# ML estimates for real and hypothetical materials (not calculations)

triclinic Ba₃ZrBi₂As₂O₁₅ [P1̄, no. 2]; ML-DFT-r2SCAN; ε_∞: 3.84
orthorhombic RaThIn₂S₆ [Pnma, no. 62]; ML-DFT-HSE06; ε_∞: 6.37
rhombohedral NpSnCl₆ [R3̄, no. 148]; ML-DFT-r2SCAN; r2SCAN high-frequency relative permittivity: 4.29
Ba2ScNbO6 [I4/m]; ML-r²SCAN and HSE06; ε_∞: 4.47